Machine-learning estimates, not calculations

Compound & Theory & Remark & Ideal work of separation (W$_{sep}$) [J m⁻²] \\
\hline
LaRh(001) (Cmcm)/LaLuO$_{3}$(001) (Pnma) interface & ML-estimated r²SCAN+rVV10 & this method failed a lab check: work of separation & 1.59 \\
Cu$_{3}$VS$_{4}$(100) (P-43m)/YN(100) (Fm-3m) interface & ML-estimated r²SCAN+rVV10 & - & 1.24 \\
Fm-3m PaAs(100) on P63/mmc MgMoN2(10-12) & ML-estimated r²SCAN+rVV10 & this method failed a lab check: work of separation & 2.18 \\
Ag$_{3}$PO$_{4}$(110) (P-43n)/SiC(100) (F-43m) interface & ML-estimated r²SCAN+rVV10 & - & 3.57 \\